These calculated values have been blurred a little, so none is exact

approximate HSE06 predicts that substitutional Lu on the Hf site paired with Ca occupying one Hf site at nearest-neighbour distance in monoclinic HfO2 (remark: the host may rearrange around Ca_Hf–Lu_Hf(+1); the host may rearrange around Ca_Hf–Lu_Hf(0)) has a (+1/0) level measured from the valence band maximum of 0.59 eV.